| compound | space group | functional | result |
|---|---|---|---|
| CdGeAs2 | I-42d | ML-r2SCAN | mean linear CTE at 300 K 6.5 ppm/°C |
| SbSc3 | P42/n | ML-r2SCAN, quasi-harmonic to first order | r²SCAN orientation-averaged coefficient of linear thermal expansion at 300 K 11.3 ppm/°C |
| GaS4ScZn | R3m | ML-r2SCAN, quasi-harmonic to first order | r²SCAN orientation-averaged coefficient of linear thermal expansion at 300 K 7.7 ppm/°C |
| ordered Ba2Sn0.5Ge0.5 | C2/c | ML-r2SCAN, quasi-harmonic to first order | r²SCAN orientation-averaged coefficient of linear thermal expansion at 300 K 17.8 ppm/°C |
| La2Mn2O3Se2 | I4/mmm | ML-r2SCAN | mean linear CTE at 300 K 14.3 ppm/°C |
| Pb3SSe2 | Cmcm | ML-r2SCAN | mean linear CTE at 300 K 20.5 ppm/°C |
| BaBiK | Pnma | ML-r2SCAN+rVV10, quasi-harmonic to first order | r²SCAN orientation-averaged coefficient of linear thermal expansion at 300 K 20.3 ppm/°C |
| Y3Te4 | I-43d | ML-r2SCAN+rVV10, quasi-harmonic to first order | r²SCAN orientation-averaged coefficient of linear thermal expansion at 300 K 19.6 ppm/°C |
| B3P | Pa-3 | ML-r2SCAN, quasi-harmonic to first order | r²SCAN orientation-averaged coefficient of linear thermal expansion at 300 K 3.1 ppm/°C |
| FeNbO10Ti3 | P-43n | ML-r2SCAN+U | mean linear CTE at 300 K 7.6 ppm/°C |
| Cu2CoGeTe4 | I-42m | ML-r2SCAN+rVV10 | mean linear CTE at 300 K 8.9 ppm/°C |
| Ba2HfSn3Bi5 | R-3m | ML-r2SCAN+rVV10, quasi-harmonic to first order | r²SCAN orientation-averaged coefficient of linear thermal expansion at 300 K 15.4 ppm/°C |
| CuHf6Mg3Ni2 | P63mc | ML-r2SCAN | mean linear CTE at 300 K 9.7 ppm/°C |
| HfNaO4Sc | Pmc21 | ML-r2SCAN, quasi-harmonic to first order | r²SCAN orientation-averaged coefficient of linear thermal expansion at 300 K 9.9 ppm/°C |
| B18C4Sc9V6 | Amm2 | ML-r2SCAN, quasi-harmonic to first order | r²SCAN orientation-averaged coefficient of linear thermal expansion at 300 K 6.1 ppm/°C |
| B5Nb6 | C2/m | ML-r2SCAN, quasi-harmonic to first order | r²SCAN orientation-averaged coefficient of linear thermal expansion at 300 K 5.1 ppm/°C |
| silver thioaluminate | I-42d | ML-r2SCAN | mean linear CTE at 300 K 6.3 ppm/°C |
| C2NbTh | R-3m | ML-r2SCAN | mean linear CTE at 300 K 7.9 ppm/°C |
| Ir3O26Sn3Sr12Zr | P-1 | ML-r2SCAN, quasi-harmonic to first order | r²SCAN orientation-averaged coefficient of linear thermal expansion at 300 K 9.0 ppm/°C |
| CaLa4O7 | C2/c | ML-r2SCAN, quasi-harmonic to first order | r²SCAN orientation-averaged coefficient of linear thermal expansion at 300 K 8.7 ppm/°C |
| CNNbSc2Ti2 | R-3m | ML-r2SCAN | mean linear CTE at 300 K 6.4 ppm/°C |
| CaO4Rb2Sn | I-4 | ML-r2SCAN, quasi-harmonic to first order | r²SCAN orientation-averaged coefficient of linear thermal expansion at 300 K 12.8 ppm/°C |
| BeHg2Te4Zn | I-42m | ML-r2SCAN+rVV10 | mean linear CTE at 300 K 7.6 ppm/°C |
| Ba3Mo2O9 | Pnma | ML-r2SCAN, quasi-harmonic to first order | r²SCAN orientation-averaged coefficient of linear thermal expansion at 300 K 19.4 ppm/°C |
| Pd3Sn | P63/mmc | ML-r2SCAN | mean linear CTE at 300 K 13.8 ppm/°C |
| Gd2MoO5 | P63/mmc | ML-r2SCAN, quasi-harmonic to first order | r²SCAN orientation-averaged coefficient of linear thermal expansion at 300 K 6.3 ppm/°C |
| MgNa | Cmcm | ML-r2SCAN | mean linear CTE at 300 K 32.4 ppm/°C |
| LaN3Rh | Cmmm | ML-r2SCAN, quasi-harmonic to first order | r²SCAN orientation-averaged coefficient of linear thermal expansion at 300 K 9.8 ppm/°C |
| MgO12W6 | R3 | ML-r2SCAN | mean linear CTE at 300 K 4.1 ppm/°C |
| Ti6Si2B9 | I-43m | ML-r2SCAN, quasi-harmonic to first order | r²SCAN orientation-averaged coefficient of linear thermal expansion at 300 K 6.0 ppm/°C |
| OsO2 | P42/mnm | ML-r2SCAN | mean linear CTE at 300 K 3.5 ppm/°C |
| MnCoIn | P3m1 | ML-r2SCAN, quasi-harmonic to first order | r²SCAN orientation-averaged coefficient of linear thermal expansion at 300 K 16.7 ppm/°C |